Estimates, from a fitted model

# ML-estimated average volume per atom [Å³]
LiICl₄, 26.7
CrFeSi₁₆O₃N₂Cl, 16.33
CuHgSeF, 18.20
KRb₂LaB₂O₆, 16.22
MoNiSe6Te (space group P21212), 23.8
ZnTeH₈C₄, 11.42
La₄Gd₅I₂, 33.6
SiHg₃PO₆Cl, 15.70
VH₆F₆BrO₃, 11.14
V9Pb12O20F29, 14.33
CaGa₃Ru, 18.11
La₃AlSn, 32.2
Mg2PdO4 (space group Imma), 10.79
KVGe₃S₉, 23.9
Cs₂HN, 28.7
KNiPd2F11, 13.69
CoNbPO5, 12.17
GaH₈O₂Cl₃F₅ (space group No. 15), 12.19
KGaH3C6F5 (space group P21), 12.76
NdYbO3, 14.14
Rh₂.₄SnRu₀.₆C, 13.53
Rb2CuSi4O10, 15.08
Mn2Te4O11, 14.81
Eu₂Mn₂CrO₃F₇, 12.93
Pb₂FePtO₆, 12.64
KTe5O13, 14.13
SrCaAs₂O₇, 13.97
BaTl, 37.3
NaSc₂O₄, 12.02
CrReIO4, 17.52
Ba2PbO3F2, 17.57
K₂Ce(AsO₄)₂, 16.20